Task: estimate the ML-r²SCAN with HSE06 band edges result for Cr on a 4H-SiC(0001) substrate (remark: this method failed a lab check).
Answer: electron barrier 1.38 eV

Task: estimate the ML-r²SCAN with HSE06 band edges result for Fe on a 6H-SiC(0001) substrate (remark: this method failed a lab check).
Answer: electron barrier 1.11 eV

Q: What does ML-r²SCAN with HSE06 band edges give for TiPdGe on SiGe(110) (remark: this method failed a lab check)?
A: The electron barrier is 0.63 eV.

Q: What does ML-r²SCAN with HSE06 band edges give for V$_2$Ga$_5$ on an O-terminated diamond(100) substrate (remark: this method failed a lab check)?
A: The electron barrier is 3.30 eV.

Q: What does ML-r²SCAN with HSE06 band edges give for AuGa on a 4H-SiC(0001) substrate (remark: this method failed a lab check)?
A: The electron barrier is 1.51 eV.

Task: estimate the ML-r²SCAN with HSE06 band edges result for ScRh on a CdZnTe$_2$(001) substrate (remark: this method failed a lab check).
Answer: electron barrier 0.58 eV

Q: What does ML-r²SCAN with HSE06 band edges give for PdPb$_2$ on a H-terminated diamond(110) substrate (remark: this method failed a lab check)?
A: The electron barrier is 4.91 eV.

Task: estimate the ML-r²SCAN with HSE06 band edges result for HfSn on a CdZnTe$_2$(110) substrate (remark: this method failed a lab check).
Answer: electron barrier 0.48 eV

Q: What does ML-r²SCAN with HSE06 band edges give for PdSn$_4$ on a CdSe(10$\bar{1}$0) substrate (remark: this method failed a lab check)?
A: The electron barrier is -0.05 eV.

Q: What does ML-r²SCAN with HSE06 band edges give for EuSi2 on Si(111) (remark: this method failed a lab check)?
A: The electron barrier is 0.54 eV.

Task: estimate the ML-r²SCAN with HSE06 band edges result for NiAs$_2$ on a Ge(100) substrate (remark: this method failed a lab check).
Answer: electron barrier 0.63 eV

Q: What does ML-r²SCAN with HSE06 band edges give for Ni$_2$Si on a 3C-SiC(100) substrate (remark: this method failed a lab check)?
A: The electron barrier is 0.59 eV.

Task: estimate the ML-r²SCAN with HSE06 band edges result for Pt$_5$Ga$_3$ on a diamond(111) substrate (remark: this method failed a lab check).
Answer: electron barrier 4.36 eV

Q: What does ML-r²SCAN with HSE06 band edges give for LaPd3 on GaN(000-1) (remark: this method failed a lab check)?
A: The electron barrier is 1.72 eV.

Task: estimate the ML-r²SCAN with HSE06 band edges result for Au3Cu on AlN(10-10) (remark: this method failed a lab check).
Answer: electron barrier 3.20 eV

Task: estimate the ML-r²SCAN with HSE06 band edges result for ZrNi$_2$Si$_2$ on an AlP(001) substrate (remark: this method failed a lab check).
Answer: electron barrier 0.67 eV